Estimated by a model fitted to DFT

Compound  Symmetry  System  Theory  Remark  Result
h-BN  P63/mmc  complex of Si substituting for B and a Sn_B substitution  estimated HSE06  shallow levels aren't counted  CBM-referenced depth of ε(-1/-2) 1.02 eV
monoclinic ZrO2  -  Re on Zr's site next to interstitial O  ML-HSE06  shallow levels aren't counted  transition level below conduction band (+3/+1) 3.49 eV
bulk 2H-WSe2  -  nearest-neighbour pair of Lu at a site normally held by W and the La_W substitutional defect  ML-estimated HSE06  shallow levels aren't counted  ε(0/-1) measured down from the conduction band edge 0.88 eV
monoclinic HfO2  P21/c  Si on Hf's site next to interstitial vanadium (V, which isn't a vacancy)  estimated HSE06  shallow levels aren't counted  double acceptor level (−/2−) below Ec 0.59 eV